In place of calculations or measurements, all entries below give a machine-learned model's estimate of what the named method would yield. Some random noise has been added.

This section concerns the Pd(111)/IrO2(110) (rutile structure) interface with 1.0e15 atoms/cm² of Cl (remark: not checked against measurements), whose relaxed work of separation in ML-estimated r2SCAN is about 0.9 J/m2.
For the pair binding energy (neutral charge states, negative if unbound) for the first-neighbour pair formed by substitutional Y on the Al site and an extra Na atom between lattice sites in wurtzite AlN, the ML-estimated HSE06 value is 0.6 eV.
For a system consisting of Gd3Si5 on Ge(001) with Mo at an interstitial site at the interface (remark: an idealized interface), the ML-estimated r2SCAN best-site segregation energy (interface minus semiconductor interior) is -2.94 eV.
Estimated work of separation (relaxed separated slabs minus the joined interface, per unit area, with the impurity on its preferred side) for Au(111) on α-MoB-type WB(112) with S at a coverage of 0.56 ML where the two meet (remark: this method has passed no lab check, and failed one on pairs that react) (ML-estimated r2SCAN+rVV10): 0.58 J/m2.
Result for a complex of the Ba_W substitutional defect and interstitial Ru at nearest-neighbour separation in bulk 2H-WS2, ML-estimated HSE06 level, binding energy (energy released when two neutral defects form a neutral pair): about 1.5 eV.
Our ML-estimated HSE06 estimate of the sequential binding energy (energy with which the preformed neutral cluster holds one further neutral interstitial) for a single Pd interstitial attached to a vacancy decorated with two Se on adjacent substitutional sites in silicon is about 2.5 eV.
